Approximate values: calculated results with some random noise added.

Result for the S-for-As or S-for-P substitution at the heterointerface of In0.5Ga0.5As on (001)-oriented InP (0.72×10¹⁴/cm²), approximate r2SCAN level, dopant energy at the interface relative to that in bulk In0.5Ga0.5As: 0.0 eV.
The approximate r2SCAN energy of the highest saddle point for an impurity jump for migration of the Cl_{O}–V_{O} pair in O2 Ti1 (I4_1/amd, anatase, charge state +3) (remark: The r2SCAN search in 96 sites also met a path whose top is at only about 1.5 eV) is about 1.55 eV.
With the approximate HSE06 functional, the metastable (2+/1+) thermodynamic transition level below the conduction band edge for the Re_{Mo}-H_{i} complex in molybdenite (MoS2) (P6_3/mmc) works out to about 0.79 eV.
Turning to Zr in Ru at 850 K, the approximate r2SCAN ΔG_seg at grain boundaries amounts to about -0.67 eV.
